Predictions of a model fitted to DFT (not simulated directly)

Formula; Symmetry; System; Theory; Remark; Result
Li3P7; P2_12_12_1, no. 19; O substituting for P, under the most favorable growth conditions for the defect; ML-r²SCAN with HSE06 band edges; further charges may be stable; formation energy with Fermi level in mid gap 2.4 eV
Th2N2Te; P-3m1, no. 164; vacancy on the N sublattice, under the most favorable growth conditions for the defect; ML-r²SCAN+rVV10 with HSE06 band edges; further charges may be stable; formation energy with Fermi level in mid gap -0.5 eV
KAl2GeAs; P6_3mc, no. 186; vacancy on the K sublattice; an ML model of the study of a defect (r²SCAN, against HSE06's band edges); further charges may be stable; defect's formation energy in mid-gap, under the growth that favours it 0.1 eV
Ca3Si2As4; P21/c; interstitial H, in the growth that favours it most; ML-r²SCAN with HSE06 band edges; further charges may be stable; formation energy with Fermi level in mid gap 1.4 eV
GeC; P6_3mc, no. 186; O substituting for C, under the most favorable growth conditions for the defect; ML-r²SCAN with HSE06 band edges; further charges may be stable; formation energy with Fermi level in mid gap 2.9 eV
Tl2SnTe3; Pnma; Sb on Sn's site, in the growth that favours it most; ML-r²SCAN with HSE06 band edges; further charges may be stable; formation energy with Fermi level in mid gap 0.3 eV
Ag3NbS4; P-43m, no. 215; F substituting for S, under the most favorable growth conditions for the defect; ML-r²SCAN+rVV10 with HSE06 band edges; further charges may be stable; formation energy with Fermi level in mid gap 2.2 eV
Ga2Sn2O7; P21/c; N on O's site; an ML model of the study of a defect (r²SCAN+rVV10, against HSE06's band edges); further charges may be stable; defect's formation energy in mid-gap, under the growth that favours it 2.9 eV
ScVO4; I4_1/amd, no. 141; Ac substituting for Sc, under the most favorable growth conditions for the defect; ML-r²SCAN with HSE06 band edges; further charges may be stable; formation energy with Fermi level in mid gap 1.5 eV
LiBO2; I-42d; N on O's site, in the growth that favours it most; ML-r²SCAN with HSE06 band edges; further charges may be stable; formation energy with Fermi level in mid gap 1.5 eV
TiS2; C2/m, no. 12; O substituting for S, under the most favorable growth conditions for the defect; ML-r²SCAN with HSE06 band edges; further charges may be stable; formation energy with Fermi level in mid gap 0.5 eV
LuBiV2O8; I-4m2, no. 119; vacancy on the Bi sublattice, under the most favorable growth conditions for the defect; ML-r²SCAN with HSE06 band edges; further charges may be stable; formation energy with Fermi level in mid gap 2.9 eV
CdTe; P63mc; interstitial H; an ML model of the study of a defect (r²SCAN, against HSE06's band edges); further charges may be stable; defect's formation energy in mid-gap, under the growth that favours it 2.0 eV
AuInSe2; Fdd2; interstitial Li; an ML model of the study of a defect (r²SCAN+rVV10, against HSE06's band edges); further charges may be stable; defect's formation energy in mid-gap, under the growth that favours it 0.6 eV
Lu2Si2O7; C2/m, no. 12; Ga substituting for Si, under the most favorable growth conditions for the defect; ML-r²SCAN with HSE06 band edges; further charges may be stable; formation energy with Fermi level in mid gap 0.5 eV
TiFeRuSi; F-43m, no. 216; Sc substituting for Si, under the most favorable growth conditions for the defect; ML-r²SCAN with HSE06 band edges; further charges may be stable; formation energy with Fermi level in mid gap 0.7 eV
Ca4ZnO5; C2/m, no. 12; Ca self-interstitial, under the most favorable growth conditions for the defect; ML-r²SCAN with HSE06 band edges; further charges may be stable; formation energy with Fermi level in mid gap 4.2 eV
ordered MgTe0.5Se0.5; R3m, no. 160; Cl substituting for Se; an ML model of the study of a defect (r²SCAN+rVV10, against HSE06's band edges); further charges may be stable; defect's formation energy in mid-gap, under the growth that favours it 0.2 eV
Ag2CdSiTeSe3; Cm, no. 8; interstitial H; an ML model of the study of a defect (r²SCAN+rVV10, against HSE06's band edges); further charges may be stable; defect's formation energy in mid-gap, under the growth that favours it 1.5 eV
LiBaGaAs2; C2/m, no. 12; As-on-Ba antisite, under the most favorable growth conditions for the defect; ML-r²SCAN with HSE06 band edges; further charges may be stable; formation energy with Fermi level in mid gap 1.7 eV
Cs2BaSn2Se4; C2/m, no. 12; Pm substituting for Ba, under the most favorable growth conditions for the defect; ML-r²SCAN with HSE06 band edges; further charges may be stable; formation energy with Fermi level in mid gap 0.3 eV
MgZn2Te3; Cc; Sc on Mg's site, in the growth that favours it most; ML-r²SCAN+rVV10 with HSE06 band edges; further charges may be stable; formation energy with Fermi level in mid gap 1.1 eV
ZnAl2Se2S2; C2, no. 5; N substituting for S, under the most favorable growth conditions for the defect; ML-r²SCAN with HSE06 band edges; further charges may be stable; formation energy with Fermi level in mid gap 1.8 eV
KNaTe; Pnma, no. 62; N substituting for Te, under the most favorable growth conditions for the defect; ML-r²SCAN+rVV10 with HSE06 band edges; further charges may be stable; formation energy with Fermi level in mid gap 2.9 eV